Estimated by a model fitted to DFT

* α-aluminium oxide [R-3c, No. 167], complex formed by W on the Al site and As on the Al site (W_{Al}–As_{Al}): ML-estimated HSE E_b for As_{Al}^{2+} + W_{Al}^{2+} -> (As_{Al}–W_{Al})^{4+} (isolated defects minus complex) -1.52 eV
* 4H-carborundum, complex formed by Mo on the C site and F on the C site (Mo_{C}–F_{C}): surrogate HSE (remark: shallow levels aren't counted) triple donor level (2+/3+) above E_v 1.09 eV